Estimates for ideal, clean interfaces

According to ML-estimated r2SCAN+rVV10, a TaS3 (10-2) [P2_1/m]/AuSn4 (110) [Ccce] stack has a work of separation of 0.38 J/m².
At the ML-estimated r2SCAN+rVV10 level, the V (110)–W-terminated CuAl2-type W2B (001) interface (remark: this method has passed no lab check, and failed one on pairs that react) shows a work of separation of 6.12 J/m².
According to ML-estimated r2SCAN+rVV10, a MgO (100) [Fm-3m]/LaP (100) [Fm-3m] stack has a work of separation of 0.57 J/m².
According to ML-estimated r2SCAN+rVV10, a PtSb (10-10) [P6_3/mmc]/Rh (110) [Fm-3m] stack has a work of separation of 2.97 J/m².
At the ML-estimated r2SCAN+rVV10 level, Pmn21 TaIrTe4(001) on Pnma SrTa2O6(101) (remark: this method failed a lab check: work of separation) shows a work of separation of 0.43 J/m².
At the ML-estimated r2SCAN+rVV10 level, a ScSi (001) [Cmcm]/Ti5Si3 (0001) [P6_3/mcm] stack shows a work of separation of 2.99 J/m².
At the ML-estimated r2SCAN+rVV10 level, a CaAg (001) [Cmcm]/Co (100) [Fm-3m] stack shows a work of separation of 2.29 J/m².
According to ML-estimated r2SCAN+rVV10, a TiS2 (0001) [P-3m1]/BAs (111)A [F-43m] stack has a work of separation of 1.73 J/m².
At the ML-estimated r2SCAN+rVV10 level, the Pd (001)–MnP-type IrSi (011) interface (remark: this method has passed no lab check, and failed one on pairs that react) shows a work of separation of 3.74 J/m².
At the ML-estimated r2SCAN+rVV10 level, Pm-3m SrMg(100) on Pm-3m LaZn(110) shows a work of separation of 1.45 J/m².
According to ML-estimated r2SCAN+rVV10, the Zn (0001)–rutile-type SnO2 (100) interface (remark: this method failed a lab check: a work of adhesion's change between two substrates) has a work of separation of 0.85 J/m².
At the ML-estimated r2SCAN+rVV10 level, a Nb3Ge (111) [Pm-3n]/Bi2Se3 (0001) [R-3m] stack (remark: this method failed a lab check: work of separation) shows a work of separation of 2.42 J/m².